ML estimates for real and hypothetical materials (not calculations)

ML-r2SCAN+rVV10 with HSE06 band edges run on Sr2BaAs2 (No. 36), V(As) center (remark: further charges may be stable) finished: donor level (+/0) above E_v = 1.5 eV
ML-r2SCAN with HSE06 band edges run on Sr2Zn2O2SeS (No. 156), F(Se) center, growth conditions most conducive to defect formation (remark: further charges may be stable) finished: ΔH_f (E_F = E_VBM + E_g/2) = 1.3 eV